# A fitted model's guesses for known or invented materials (not first-principles results)

ML-r2SCAN meta-GGA run on K2O4SiZn (space group Pca21, orthorhombic) finished: static dielectric constant κ = 7.7
ML-r2SCAN meta-GGA run on phosphorus pentoxide (space group Pnma, orthorhombic) (remark: without LO-TO splitting) finished: highest optical phonon frequency at Γ = 1410 cm⁻¹
ML-RPBE run on CuMg2Se6 (0 1 0) surface (space group P21/c, monoclinic) finished: RPBE ΔE_ads(*O) = 1.39 eV
ML-HSE06 hybrid DFT run on Br4GdI2Y (space group Amm2, orthorhombic) finished: enthalpy of formation = -1.90 eV atom⁻¹
ML-HSE06 hybrid DFT run on Mg4O16Si5Zn2 (space group R32, rhombohedral), Si self-interstitial (Si_{i}) (remark: further charges may be stable) finished: (+1/0) charge transition level above the VBM = 4.61 eV
ML-r²SCAN+rVV10 run on Rb4KTl3Br8 (space group R-3m) finished: valence-band hole effective mass = 3.9 m_0
ML-r2SCAN meta-GGA run on Pd3Y–a-Al2O3 interface (remark: a learned potential made the glass; this method failed a lab check) finished: effective work function (EWF) = 4.35 eV
ML-RPBE run on Co2GaAs (space group P-6m2), (10-10) surface finished: RPBE adsorption energy of OH = -0.02 eV